# Neural-network predictions

| Crystal | Space group | Case | Theory | Remark | Result |
|---|---|---|---|---|---|
| orthorhombic CrCuSrS$_3$ | Cmcm, no. 63 | interstitial S (S$_\text{i}$), in the growth that favours it most | ML-r²SCAN+rVV10 with HSE06 band edges | further charges may be stable | formation energy with Fermi level in mid gap 2.10 eV |
| AlGeS3 | C2/m | F on S's site, in the growth that favours it most | ML-r²SCAN+rVV10 with HSE06 band edges | further charges may be stable | formation energy with Fermi level in mid gap 1.34 eV |
| PbS | Fm-3m | interstitial H | an ML model of the study of a defect (r²SCAN+rVV10, against HSE06's band edges) | further charges may be stable | defect's formation energy in mid-gap, under the growth that favours it 1.58 eV |
| cubic Ta$_2$Ca$_2$O$_7$ | Fd-3m, no. 227 | N interstitial (N$_\text{i}$) | an ML model of the study of a defect (r²SCAN, against HSE06's band edges) | further charges may be stable | defect's formation energy in mid-gap, under the growth that favours it 4.62 eV |
| Ga2AlAs3 | I-4m2 | interstitial Ga, in the growth that favours it most | ML-r²SCAN+rVV10 with HSE06 band edges | further charges may be stable | formation energy with Fermi level in mid gap 2.89 eV |
| TiAs5O12 | R-3m | Sb on O's site, in the growth that favours it most | ML-r²SCAN with HSE06 band edges | further charges may be stable | formation energy with Fermi level in mid gap 4.24 eV |
| Cu2ZnSiTe3S | Cm | Mg on Cu's site, in the growth that favours it most | ML-r²SCAN with HSE06 band edges | further charges may be stable | formation energy with Fermi level in mid gap 1.33 eV |
| trigonal CrYSeO$_6$ | P-31c, no. 163 | H interstitial (H$_\text{i}$), in the growth that favours it most | ML-r²SCAN with HSE06 band edges | further charges may be stable | formation energy with Fermi level in mid gap 0.95 eV |
| monoclinic CaSiO$_3$ | C2/c, no. 15 | Ga interstitial (Ga$_\text{i}$) | an ML model of the study of a defect (r²SCAN, against HSE06's band edges) | further charges may be stable | defect's formation energy in mid-gap, under the growth that favours it 2.19 eV |
| rhombohedral HfBi$_2$CaO$_6$ | R3, no. 146 | H interstitial (H$_\text{i}$), in the growth that favours it most | ML-r²SCAN with HSE06 band edges | further charges may be stable | formation energy with Fermi level in mid gap 0.61 eV |
| arsenopyrite (FeAsS) | - | N dopant on a S site (NS), in the growth that favours it most | ML-r²SCAN with HSE06 band edges | further charges may be stable | formation energy with Fermi level in mid gap 2.75 eV |
| Be2GeSiP4 | I-4 | interstitial H, in the growth that favours it most | ML-r²SCAN with HSE06 band edges | further charges may be stable | formation energy with Fermi level in mid gap 1.79 eV |
| orthorhombic ScY$_3$O$_6$ | Cmc2$_1$, no. 36 | vanadium dopant on a Sc site, in the growth that favours it most | ML-r²SCAN with HSE06 band edges | further charges may be stable | formation energy with Fermi level in mid gap -0.17 eV |
| Mg2(BO3)F | Pnma | interstitial H, in the growth that favours it most | ML-r²SCAN with HSE06 band edges | further charges may be stable | formation energy with Fermi level in mid gap 1.78 eV |
| monoclinic CdAg$_2$SiSe$_3$S | Cm, no. 8 | Cr dopant on a Si site (CrSi) | an ML model of the study of a defect (r²SCAN+rVV10, against HSE06's band edges) | further charges may be stable | defect's formation energy in mid-gap, under the growth that favours it 1.20 eV |
| orthorhombic MgCuF$_4$ | Cmc2$_1$, no. 36 | F-site vacancy (VF), in the growth that favours it most | ML-r²SCAN with HSE06 band edges | further charges may be stable | formation energy with Fermi level in mid gap 1.02 eV |
| tetragonal CdAs$_2$ | I4$_1$22, no. 98 | Ge dopant on an As site (GeAs), in the growth that favours it most | ML-r²SCAN+rVV10 with HSE06 band edges | further charges may be stable | formation energy with Fermi level in mid gap 1.06 eV |
| monoclinic BiBaO$_3$ | C2/m, no. 12 | C dopant on an O site (CO), in the growth that favours it most | ML-r²SCAN with HSE06 band edges | further charges may be stable | formation energy with Fermi level in mid gap 6.89 eV |
| monoclinic ZnAg$_2$GeOSe$_3$ | Cm, no. 8 | N interstitial (N$_\text{i}$) | an ML model of the study of a defect (r²SCAN+rVV10, against HSE06's band edges) | further charges may be stable | defect's formation energy in mid-gap, under the growth that favours it 3.40 eV |
| tetragonal ZnCu$_2$GeSe$_4$ | I-42m, no. 121 | Al dopant on a Ge site (AlGe), in the growth that favours it most | ML-r²SCAN with HSE06 band edges | further charges may be stable | formation energy with Fermi level in mid gap 0.32 eV |
| CaSO4 | Cmcm | V on Ca's site, in the growth that favours it most | ML-r²SCAN with HSE06 band edges | further charges may be stable | formation energy with Fermi level in mid gap 1.36 eV |
| Hf3ZrO8 | P-1 | interstitial H | an ML model of the study of a defect (r²SCAN, against HSE06's band edges) | further charges may be stable | defect's formation energy in mid-gap, under the growth that favours it 1.02 eV |
| orthorhombic MgBa$_3$Si$_2$ | Ibam, no. 72 | Si-site vacancy (VSi), in the growth that favours it most | ML-r²SCAN with HSE06 band edges | further charges may be stable | formation energy with Fermi level in mid gap 0.40 eV |
| Ga2SbAs | P-4m2 | Zn on Ga's site, in the growth that favours it most | ML-r²SCAN+rVV10 with HSE06 band edges | further charges may be stable | formation energy with Fermi level in mid gap 0.04 eV |
| Zn4(P2S6)3 | C2/m | N on S's site, in the growth that favours it most | ML-r²SCAN+rVV10 with HSE06 band edges | further charges may be stable | formation energy with Fermi level in mid gap 1.51 eV |
| tetragonal CeTlRbF$_6$ | P4$_2$nm, no. 102 | Ce-site vacancy (VCe), in the growth that favours it most | ML-r²SCAN with HSE06 band edges | further charges may be stable | formation energy with Fermi level in mid gap 3.90 eV |
| orthorhombic Ca$_2$GeO$_4$ | Pnma, no. 62 | N dopant on an O site (NO), in the growth that favours it most | ML-r²SCAN with HSE06 band edges | further charges may be stable | formation energy with Fermi level in mid gap 2.82 eV |
| TeSe2 | R-3m | F on Se's site, in the growth that favours it most | ML-r²SCAN+rVV10 with HSE06 band edges | further charges may be stable | formation energy with Fermi level in mid gap 0.36 eV |
| rhombohedral AlCdAsS | R3m, no. 160 | Al-site vacancy (VAl), in the growth that favours it most | ML-r²SCAN+rVV10 with HSE06 band edges | further charges may be stable | formation energy with Fermi level in mid gap 3.37 eV |
| rhombohedral CaGa$_2$O$_7$B$_2$ | R-3c, no. 167 | Au dopant on an O site (AuO), in the growth that favours it most | ML-r²SCAN with HSE06 band edges | further charges may be stable | formation energy with Fermi level in mid gap 2.91 eV |
| BaSrY2S5 | P63 | Sr on Y's site, in the growth that favours it most | ML-r²SCAN+rVV10 with HSE06 band edges | further charges may be stable | formation energy with Fermi level in mid gap 0.23 eV |
| monoclinic InSe | C2/m, no. 12 | As dopant on a Se site (AsSe), in the growth that favours it most | ML-r²SCAN+rVV10 with HSE06 band edges | further charges may be stable | formation energy with Fermi level in mid gap 0.74 eV |